Estimates, from a fitted model

# ML-estimated energy gap [electron volts]; ML-estimated thermal conductivity [W/(m K)]; ML-estimated Debye temperature [kelvin]; ML-estimated bulk modulus K [gigapascals]; ML-estimated shear modulus [gigapascals]
As5 La1 O14 (space group Pnma) | 4.7, 2.91, 381, 71, 35
Fe1 Na1 S4 Sn1 | 1.3, 1.69, 227, 29, 13
K1 Sc1 Te2 (space group R-3m) | 1.7, 1.98, 212, 32, 20
Pb0.8Ag0.2Se | 0.40, 0.58, 159, 50, 21
P4 Rb2 Se9 Ti1 | 1.4, 0.71, 170, 18, 11
Ce1 O4 Ti1 (space group I4_1/amd) | 3.0, 5.9, 463, 180, 65
H4 K1 La5 O10 | 5.2, 2.36, 327, 74, 34
B6 Ba10 Ge16 O51 | 5.1, 1.97, 410, 90, 44
Zn3Nb2S8 | 1.9, 1.37, 270, 36, 21
Ba1 Cr2 S6 Si4 | 1.3, 1.25, 340, 45, 28
Al1 Ca2 Gd1 Se5 | 2.6, 1.01, 249, 49, 25
Cs2 Rh1 Se10 | 1.2, 0.64, 151, 18, 10
K2Hg(SO3)2 | 4.0, 1.19, 237, 30, 14
Cu0.21Mg0.79SeO3 | 3.2, 2.52, 386, 51, 31
Be3Sb0.6P1.4 | 0.80, 11.2, 517, 80, 52
AlGa4As4.99Sb0.01 | 1.7, 11.6, 345, 74, 45